Machine-learning estimates, not calculations

## Fm-3m CsH(100) covered by Cmmm Nb₅B₆(010)
ML-predicted r2SCAN+rVV10 results
remark: this method failed a lab check: work of separation
interface separation energy: 1.1 J/m^2

## R-3 Y6WO12(01-12) on Fm-3m NaH(100)
ML-predicted r2SCAN+rVV10 results
interface separation energy: 1 J/m^2